Compound & Space group & Theory & Shear modulus [GPa] \\
\hline
Sn$_{3}$Tm$_{2}$Ca$_{3}$O$_{12}$ & #142 & ML-r²SCAN & 65 \\
BiSbTe$_{3}$S & #8 & ML-r2SCAN+rVV10 & 14.8 \\
Ga$_{4}$Cu$_{2}$Y$_{3}$ & #12 & ML-r²SCAN & 56 \\
GaIrMg & #62 & ML-r²SCAN & 38.2 \\
Ag5TeSe4 & P-1 & ML-r2SCAN+rVV10 & 10.6 \\
PtGa$_{4}$Ti & #216 & ML-r²SCAN & 41.3 \\
Os$_{3}$Sn$_{4}$Zn$_{2}$ & #140 & ML-r²SCAN & 73 \\
Ba$_{2}$GeSe$_{4}$ & #146 & ML-r2SCAN+rVV10 & 13.0 \\
AgPtBa$_{6}$ & #148 & ML-r²SCAN & 6.9 \\
Co$_{24}$Rb$_{3}$KO$_{48}$ & #31 & ML-PBEsol & 35.2 \\
Au$_{2}$Sn$_{4}$In$_{5}$VLa$_{3}$ & #42 & ML-r²SCAN & 32.0 \\
PdAl$_{3}$ & #187 & ML-PBEsol & 46.8 \\
CoSr$_{2}$PoO$_{6}$ & #14 & ML-r2SCAN+U & 57 \\
Cu$_{5}$S$_{4}$O$_{12}$Cl$_{2}$ & #14 & ML-r2SCAN+U & 19.6 \\
V3Te4 & C2/m & ML-r²SCAN & 37.9 \\
TaTi$_{2}$Ga$_{3}$Sr$_{3}$O$_{14}$ & #150 & ML-r²SCAN & 48.4 \\